Machine-learning estimates for materials that may not exist (not calculations).

According to ML-r²SCAN, OsNiBa2Te6 (Fm-3m, #225) has a formation energy of -0.70 eV/atom.
According to ML-r2SCAN with HSE06 band edges, an oxygen vacancy defect (Vac_O) in Al2Fr2Sb2O7 (P-3m1, #164) (remark: further charges may be stable) has a transition level above valence band (+1/0) of 2.00 eV.
At the ML-r2SCAN+rVV10 with HSE06 band edges level, a substitutional magnesium impurity at the copper site (Mg_Cu) in In3CuP2Te2 (P-4m2, #115) (remark: further charges may be stable) shows a transition level above valence band (+1/0) of 0.80 eV.
At the ML-HSE06 level, LiYbGaF6 (P-31c) shows an estimated band gap of 1.47 eV.
According to ML-r²SCAN, the (001) surface of Mg8Sc8InRu2Pt (C2/m) has a surface energy of 0.87 J/m2.
At the ML-r²SCAN level, AlBeLiP2 (P21/c, #14) shows a shear modulus of 48.6 GPa.
At the ML-r²SCAN level, BaSr3Pt (Pmn21) shows a formation energy of -0.46 eV/atom.
According to ML-r2SCAN+U, NiK4F6 (R-3c, #167) has a hole mass of 47 m_e.